Surrogate-model predictions

| formula | space group | system | theory | remark | result |
|---|---|---|---|---|---|
| 2H-WS2 | P63/mmc | Fe replacing a W atom next to a F_i interstitial | estimated HSE06 | - | E_B (neutral) 0.06 eV |
| Ga2O3 | C2/m | interstitial Sc atoms with charge +3, β-phase | surrogate r2SCAN | - | activation energy for migration 0.76 eV |
| monoclinic HfO2 | P21/c | extra Co atom between lattice sites with Mn occupying one Hf site as its nearest neighbour | estimated HSE06 | shallow levels aren't counted | ε(+4/+3) − E_V 0.26 eV |
| 4H-SiC | - | Mg_Si-S_Si complex | ML-predicted HSE06 | shallow levels aren't counted | 0/-1 level, VBM-referenced 2.75 eV |
| zinc-blende CdTe | F-43m | 1NN complex of substitutional As on the Te site with one Mg atom in place of a host Cd atom | ML-predicted HSE06 | shallow levels aren't counted | +1/-1 charge-state transition energy above the VBM 0.25 eV |
| monoclinic ZrO2 | - | B on the Zr site paired with a Zr vacancy in charge state -5 | ML-predicted r2SCAN | - | rate-limiting migration barrier 2.37 eV |
| GaP | - | Si on the Ga site paired with a Ga vacancy with charge -2, zinc-blende | estimated HSE06 | - | activation energy for migration 2.73 eV |
| bromellite (BeO) | - | C on Be's site next to interstitial K | ML-estimated HSE06 | shallow levels aren't counted | ε(-3/-4) above the valence band maximum 9.28 eV |
| rutile SnO2 | - | 1NN complex of Ge substituting for Sn with Ca substituting for Sn | ML-HSE06 | - | reaction energy gain for Ca_Sn(0) + Ge_Sn(0) → Ca_Sn–Ge_Sn(0) 0.61 eV |
| CuAu-type InGaAs2 | - | C on the As site paired with Mg substituting for In, an ordered alloy | surrogate HSE06 | - | charge-neutral pair binding energy -0.19 eV |
| alpha-quartz SiO2 | P3221 | 1NN complex of the Ba_Si substitutional defect with Zn substituting for Si | surrogate HSE06 | - | pair binding energy at total charge +1 2.92 eV |
| crystalline InGaZnO4, with Ga and Zn ordered in rows | - | complex of substitutional Ti on the In sublattice and an extra, interstitial Cr atom | ML-estimated HSE06 | shallow levels aren't counted | ε(+4/+3) above the valence band maximum 0.85 eV |
| orthorhombic Si2N2O | - | interstitial Cu atom immediately neighbouring Ca on the Si sublattice | estimated HSE06 | - | complex binding energy with E_F at the conduction band's bottom -0.34 eV |
| Si3N4 | P63/m | Sb migration by the interstitial mechanism, β-phase, charge +1 | ML-predicted r2SCAN | - | diffusion barrier 0.1 eV |
| ZnO | P63mc | interstitial Y diffusion, wurtzite, charge +3 | ML-predicted HSE06 | - | long-range migration barrier 1.1 eV |
| Sc2O3 | Ia-3 | Ca interstitial [+2], bixbyite | ML-estimated HSE06 | - | hopping barrier for long-range diffusion 1.8 eV |
| Al2O3 | - | +2 state of the interstitial S atom, θ-phase | estimated r2SCAN | - | migration enthalpy 0.78 eV |
| tetragonal SrTiO3 | - | Ca on Ti's site next to Sb on Sr's site | surrogate HSE06 | - | defect-pair binding energy for Ca_Ti(-2) + Sb_Sr(+1) → Ca_Ti–Sb_Sr(-1) 0.33 eV |
| silicon | - | nearest-neighbor pair of a silicon interstitial and a Na_i interstitial | ML-estimated HSE06 | shallow levels aren't counted | transition level above valence band (+3/+1) 0.16 eV |
| h-BN | - | one In atom in place of a host B atom and Si on the B sublattice on neighbouring sites | ML-estimated HSE06 | shallow levels aren't counted | +1/0 level below the conduction band minimum 2.29 eV |
| zinc-blende GaAs | - | nearest-neighbour pair of C at an interstitial site and Be substituting for Ga | ML-estimated HSE06 | shallow levels aren't counted | transition level above valence band (+1/0) 0.46 eV |
| hafnon, HfSiO4 | - | Ga_Hf-H_i complex | surrogate HSE06 | - | binding energy for all-neutral constituents 6.41 eV |
| TiO2 | I41/amd | Ta interstitial carrying total charge +2, anatase | ML-r2SCAN | - | migration energy 1.62 eV |
| SiGe, ordered as zinc blende (the real alloy is random) | - | Si in place of one Ge atom paired with an extra, interstitial Be atom | ML-predicted HSE06 | - | pair binding energy for a Fermi level at the valence band's top 0.21 eV |
| 2H-AlN | - | nearest-neighbour pair of Br occupying one N site and Sc substituting for Al | ML-predicted HSE06 | shallow levels aren't counted | ε(+2/+1) − E_V 4.2 eV |
| BAs | F-43m | B-site Y with an adjacent B vacancy with charge -1, zinc-blende | surrogate HSE06 | - | migration barrier 4.08 eV |
| 2H-MoS2 | P63/mmc | extra, interstitial H atom beside substitutional Si on the Mo sublattice | ML-estimated HSE06 | - | equilibrium binding energy at the valence band's top 0.8 eV |
| wurtzite GaN | P63mc | B_Ga-Nb_Ga complex | ML-HSE06 | - | association energy for B_Ga(0) + Nb_Ga(+2) → B_Ga–Nb_Ga(+2) 0.26 eV |
| bixbyite In2O3 | Ia-3 | Mo at a site normally held by In adjacent to the S_O substitutional defect | ML-HSE06 | - | binding energy with the Fermi level at the host's own trapped hole's level -4.19 eV |
| zircon (ZrSiO4) | - | nearest-neighbour pair of the Hf-on-Zr substitution and the Fe interstitial | ML-estimated HSE06 | - | binding energy (positive if they attract) (Hf_Zr(0) + Fe_i(+2) → Hf_Zr–Fe_i(+2)) 0.16 eV |